Surrogate-model predictions

4H-SiC [P63mc], O on the C sublattice immediately neighbouring Cl substituting for C | surrogate HSE06 | association energy for Cl_C(+2) + O_C(+1) → Cl_C–O_C(+3) 0.76 eV
corundum (Al2O3), Li_Al-Y_Al pair | ML-predicted HSE06 | binding energy (positive if they attract) (Li_Al(-2) + Y_Al(0) → Li_Al–Y_Al(-2)) 0.24 eV